Properties predicted by machine learning:

ML-r2SCAN run on Nb6C5/GaAs(110) interface finished: interface energy = 1.13 J/m²